Surrogate-model predictions

We ran surrogate HSE06 on a single Cl atom replacing N as a nearest neighbour of P on the N sublattice in orthorhombic Si2N2O and found that its binding energy associated with Cl_N(0) + P_N(0) → Cl_N–P_N(0) is 0.45 eV. We ran surrogate HSE06 on W at an Al site next to an extra, interstitial Cl atom in α-Al2O3 and found that its neutral-state association energy is 2.31 eV. We ran ML-HSE06 on Si at a site normally held by Ge immediately neighbouring one C atom in an interstitial position in diamond-cubic Ge and found that its binding energy evaluated at the valence band's top is 0.39 eV. We ran ML-r2SCAN on interstitial Pt in the +1 charge state in zinc-blende ZnSe and found that its migration energy is 0.37 eV. When interstitial Co next to interstitial Co in sphalerite-type CdTe is calculated with ML-estimated HSE06 (remark: shallow levels aren't counted), the (+2/+1) level measured from the valence band maximum is 1.45 eV. We ran surrogate HSE06 on a nearest-neighbor pair of an Y atom occupying a Ga site and C replacing a Ga atom in wurtzite GaN (P63mc) and found that its defect-pair binding energy for C_Ga(+1) + Y_Ga(0) → C_Ga–Y_Ga(+1) is 0.6 eV. We ran surrogate HSE06 on a complex of F substituting for O and an extra, interstitial Li atom in β-Ga2O3 and found that its binding energy of the +2 complex is -0.39 eV. When the Si_Ga-N_i pair in cubic GaAs is calculated with ML-estimated HSE06, the binding energy (positive if they attract) (Si_Ga(+1) + N_i(-1) → Si_Ga–N_i(0)) is 0.96 eV. We ran ML-r2SCAN on Ge_i in the +2 charge state in HfSiO4 (I41/amd) (zircon-type) and found that its migration enthalpy is 0.78 eV. We ran ML-estimated r2SCAN on Cr in interstitial configuration, q = +2 in GeO2 (P42/mnm) (rutile) and found that its kinetic barrier to long-range diffusion is 1.41 eV. We ran surrogate HSE06 on the K_Zn substitutional defect in the first coordination shell of a single In atom replacing Ga in InGaZnO4 (P2/m) (an ordered alloy) (remark: shallow levels aren't counted) and found that its 0/-1 ionization level above the VBM is 0.71 eV. We ran estimated HSE06 on gallium substituting for silicon paired with vanadium substituting for silicon in zincblende GeSi (an ordered alloy) and found that its binding energy (neutral pair from neutral constituents, positive means attraction) is 0.51 eV. When Al on Si's site next to O on Si's site in 4H-SiC is calculated with ML-estimated HSE06 (remark: shallow levels aren't counted), the ε(+1/0) − E_V is 1.09 eV. When interstitial H diffusion in LaAlO3 (R-3c) (rhombohedral, charge -1) is calculated with ML-r2SCAN, the migration enthalpy is 0.97 eV. When the Zn_Mo substitutional defect immediately neighbouring an interstitial H atom in bulk 2H-MoS2 is calculated with surrogate HSE06 (remark: shallow levels aren't counted), the transition level for -1/-2 relative to the VBM is 1.07 eV. When a complex of Li at a site normally held by Ti and an interstitial Fe atom at nearest-neighbour separation in rutile TiO2 is calculated with estimated HSE06, the fixed-charge binding energy (q = +2) is 0.95 eV. We ran ML-estimated HSE06 on the B_Si-Cu_i pair in alpha-quartz SiO2 (P3221) (remark: shallow levels aren't counted) and found that its +1/0 thermodynamic level (from VBM) is 2.74 eV. We ran ML-predicted HSE06 on a complex of carbon substituting for phosphorus and lanthanum on the indium site in zinc-blende InP and found that its binding energy associated with C_P(-1) + La_In(0) → C_P–La_In(-1) is 0.15 eV. We ran surrogate HSE06 on a complex of one Al atom in place of a host Ga atom and As substituting for Ga at nearest-neighbour separation in zinc-blende GaP (remark: shallow levels aren't counted) and found that its charge transition level (+2/+1) below the conduction band minimum is 1.43 eV. When P on Zn's site next to interstitial Zn in wurtzite ZnO is calculated with estimated HSE06, the energy gain upon P_Zn(+1) + Zn_i(+2) → P_Zn–Zn_i(+3) is -0.42 eV. We ran ML-HSE06 on an interstitial N atom in the first coordination shell of the Cu interstitial in monoclinic HfO2 (P21/c) and found that its reaction energy gain for Cu_i(+1) + N_i(-3) → Cu_i–N_i(-2) is 1.44 eV. When the V_Si-C_i complex in Si-I is calculated with surrogate HSE06, the neutral complex dissociation energy is 3.23 eV. We ran ML-predicted HSE06 on W on Zr's site next to interstitial Be in monoclinic ZrO2 (remark: shallow levels aren't counted) and found that its location of ε(0/-1) above the valence band edge is 4.62 eV. When Hf replacing a W atom next to Ti substituting for W in 2H-WSe2 (P63/mmc) is calculated with ML-predicted HSE06, the defect-pair binding energy for Hf_W(0) + Ti_W(-1) → Hf_W–Ti_W(-1) is 0.21 eV.